# A fitted model's guesses for materials that may not exist (not calculations)

boron monophosphide in P6_3mc, H interstitial defect (H_i) by an ML model of the study of a defect (r2SCAN, against HSE06's band edges) (remark: further charges may be stable) -> ΔHf of the defect at EF = E_VBM + Eg/2 in its most favorable growth limit 3.34 eV
YCe4La7Cs12Te21S3 in P-1, F substitutional on Te (FTe), growth conditions giving the lowest defect formation energy by ML-r2SCAN+rVV10 with HSE06 band edges (remark: further charges may be stable) -> defect formation energy at mid-gap 0.89 eV
Al2Zn3CdSiAg2S10 in C2/c, vacant Zn site (VZn), growth conditions giving the lowest defect formation energy by ML-r2SCAN with HSE06 band edges (remark: further charges may be stable) -> defect formation energy at mid-gap 0.55 eV
strontium bismuth niobium oxide in Cmc2_1, Ga substitutional on Nb (GaNb), growth conditions giving the lowest defect formation energy by ML-r2SCAN with HSE06 band edges (remark: further charges may be stable) -> defect formation energy at mid-gap 0.60 eV
Pb2ZrTiO6 in R3m, Sb on Ti's site, in the growth that favours it most by ML-r2SCAN with HSE06 band edges (remark: further charges may be stable) -> defect formation energy at mid-gap -0.31 eV
HgCuAgSiSe4 in I-4, Hf interstitial defect (Hf_i) by an ML model of the study of a defect (r2SCAN, against HSE06's band edges) (remark: further charges may be stable) -> ΔHf of the defect at EF = E_VBM + Eg/2 in its most favorable growth limit 2.99 eV
dibismuth triselenide in C2/m, K interstitial defect (K_i), growth conditions giving the lowest defect formation energy by ML-r2SCAN+rVV10 with HSE06 band edges (remark: further charges may be stable) -> defect formation energy at mid-gap 0.90 eV
ZrO2 in P21/c, Ni on Zr's site by an ML model of the study of a defect (r2SCAN, against HSE06's band edges, with one trapped carrier's self-interaction removed) (remark: further charges may be stable) -> ΔHf of the defect at EF = E_VBM + Eg/2 in its most favorable growth limit 1.19 eV